| Compound | Space group | Method | Shear modulus [GPa] |
|---|---|---|---|
| EuNa<sub>2</sub>F<sub>6</sub> | Amm2 | ML-r2SCAN meta-GGA | 26.4 |
| BaCuSbSeS2 | Pmn21 | ML-r2SCAN+rVV10 | 19.6 |
| Sr3CoScO6 | R-3c | ML-r2SCAN meta-GGA | 80 |
| Sc<sub>7</sub>Cl<sub>12</sub> | R3 | ML-r2SCAN meta-GGA | 17.7 |
| Sr<sub>3</sub>Se<sub>2</sub>F<sub>2</sub> | I2<sub>1</sub>3 | ML-r2SCAN meta-GGA | 21.6 |
| zirconium monosulfide (ZrS) | I4<sub>1</sub>md | ML-r2SCAN meta-GGA | 94 |
| KAl<sub>2</sub>HSe<sub>4</sub>O<sub>12</sub> | P2 | ML-r2SCAN+U | 31.2 |
| BaTb2O4 | Cmcm | ML-r2SCAN meta-GGA | 58 |